# Predictions of a model fitted to DFT (not simulated directly)

ML-r2SCAN gives orthorhombic Fe5Pt6Ta [Cmmm, #65] an unscreened plasma frequency of 4.34 eV.
ML-r2SCAN+rVV10 predicts that the (021) facet of orthorhombic AgF2 (argentic fluoride) [Pbcn, #60] has a surface energy γ of 0.57 J/m^2.
ML-HSE06 gives hexagonal Y2RbCsSe4 [P-6m2, #187] a predicted E_g of 2.77 eV.
ML-r2SCAN+rVV10 gives amorphous Se96Al4 oxide (remark: a learned potential made the glass) an E_form of -1.09 eV per atom.
ML-r2SCAN gives the interface between LaZn5 and 6H-SiC (0001) an interfacial energy of 1.76 J/m^2.
ML-r2SCAN with HSE06 band edges gives the interface between PdCu3 and 4H-SiC (0001) (remark: this method failed a lab check) an electron barrier height of 1.64 eV.
ML-r2SCAN+rVV10 gives orthorhombic SbOF3 [Pca21, #29] an effective mass of holes of 10.6 m_e.
ML-r2SCAN+rVV10 predicts that CsGaTe2 [Pm] (remark: without LO-TO splitting) has a highest phonon wavenumber at q = 0 (without LO–TO splitting) of 240 cm⁻¹.
ML-r2SCAN gives Ra5Nb4O15 [Pc] a bulk elastic modulus of 97 GPa.
ML-r2SCAN predicts that tetragonal Al4Ni15Ru(115) surface [P4/mmm, #123] has a DFT-r2SCAN NH3 adsorption energy of -1.02 eV.
ML-r2SCAN predicts that Sc6Nb3C8 [P-1] has a bulk elastic modulus of 177 GPa.
ML-r2SCAN+rVV10 gives Mn3MoTe3 [P63/m] a shear modulus of 21.7 GPa.
ML-HSE06 with spin-orbit coupling where it matters, over all directions gives tetragonal RaNa2P2 [I4/mmm, #139] (carriers: electrons) an effective mass of electrons of 0.47 m_e.
ML-r2SCAN+rVV10 with HSE06 band edges predicts that Ca on the Cr site (Ca_Cr) in monoclinic CrAgCaTe3 [P21/m, #11] (remark: further charges may be stable) has a (0/−) charge transition level above the VBM of 0.00 eV.
ML-r2SCAN+rVV10 with HSE06 band edges gives Mg substituting for Cu (Mg_Cu) in tetragonal CdCuAgSiTe4 [I-4, #82] (remark: further charges may be stable) a (+/0) charge transition level above the VBM of 1.12 eV.
ML-r2SCAN+rVV10 with HSE06 band edges gives the 1L α-In2Se3 (tetrahedral In down)/W (110) interface (remark: this method failed a lab check) an electron barrier height of 0.49 eV.
ML-r2SCAN predicts that tetragonal Al2InAg9 [P4/mmm, #123] has an unscreened plasma frequency of 7.85 eV.
ML-r2SCAN predicts that ScGa2BiO6 [P21/c] has an effective mass of electrons of 1.16 m_e.
ML-r2SCAN+rVV10 with HSE06 band edges predicts that the 1L BiOI/NbC (100) interface (remark: this method failed a lab check) has an electron barrier height of -0.58 eV.
ML-r2SCAN+U gives Mg2NiMnO4 [P3m1] an effective mass of holes of 4.5 m_e.
ML-r2SCAN predicts that a neutral Pd-site vacancy (V_Pd) in cubic Pd3NiAu4 [Im-3m, #229] (Pd-rich regime) has a defect formation energy of 0.83 eV.
ML-HSE06 + spin-orbit coupling predicts that the Cd0.25Mg0.75S0.375Se0.3125Te0.3125/In0.75Al0.25As0.75Sb0.25 interface (substrate: GaSb(110)) (remark: this method failed a lab check) has a hole barrier from Cd0.25Mg0.75S0.375Se0.3125Te0.3125 into In0.75Al0.25As0.75Sb0.25 of -1.21 eV.
ML-r2SCAN+rVV10 with HSE06 band edges gives a hexagonal Pt2B (0001) contact to tetragonal ZnF2 (101) (remark: this method failed a lab check) an electron barrier height of 2.05 eV.
an ML model of a dielectric-dependent hybrid + spin-orbit coupling predicts that BaSn0.5Ge0.5O3/LaYO3 on Ba0.5Sr0.5Hf0.25Sn0.75O3(001) (remark: this method failed a lab check) has a hole barrier from BaSn0.5Ge0.5O3 into LaYO3 of -0.12 eV.